Estimated by a model fitted to DFT

* P6/mmm NbAu2(10-10) on Pa-3 PdSb2(110): surrogate r2SCAN+rVV10 work of separation 3.16 J/m²
* hexagonal Hf(0001)/B2 LiTl(110): surrogate r2SCAN+rVV10 work of separation 2.34 J/m²
* Ba(110) on Sr-ended SrMoO3(001) (cubic perovskite structure): surrogate r2SCAN+rVV10 (remark: this method has passed no lab check, and failed one on pairs that react) work of separation 0.85 J/m²
* P6422 TaSi2(10-10) on P42/mnm TaO2(100): surrogate r2SCAN+rVV10 work of separation 1.96 J/m²
* Li(110)–Mo2N(001) interface: surrogate r2SCAN+rVV10 (remark: this method has passed no lab check, and failed one on pairs that react) work of separation 2.29 J/m²
* Fd-3m ZrMo2(100) on Pnma Ba3GeO(010): surrogate r2SCAN+rVV10 (remark: this method failed a lab check: work of separation) work of separation 1.82 J/m²
* P21/m HfTe3(001) on Pm-3m TiIr3(100): surrogate r2SCAN+rVV10 work of separation 2.35 J/m²
* TiAl3-type NbGa3(101)/monoclinic Pt5Se4(001): surrogate r2SCAN+rVV10 work of separation 1.85 J/m²